Properties predicted by machine learning for possibly hypothetical materials (not first-principles results)

[ML-r2SCAN with HSE06 band edges] YIn3O6 (space group Ia-3), interstitial O, in the growth that favours it most (remark: further charges may be stable): formation energy at the VBM for charge state -1 = 4.87 eV
[ML-r2SCAN with HSE06 band edges] calcium diselenite (space group #14), selenium interstitial, optimal growth conditions for forming the defect (remark: further charges may be stable): formation energy at the VBM for charge state -1 = 6.19 eV
[ML-r2SCAN+rVV10 with HSE06 band edges] BiCuS2 (space group #62), hydrogen interstitial defect, optimal growth conditions for forming the defect (remark: further charges may be stable): formation energy at the VBM for charge state -1 = 2.73 eV
[ML-r2SCAN with HSE06 band edges] O8Se3Sr2 (space group #2), nitrogen replacing oxygen, optimal growth conditions for forming the defect (remark: further charges may be stable): formation energy at the VBM for charge state -1 = 6.15 eV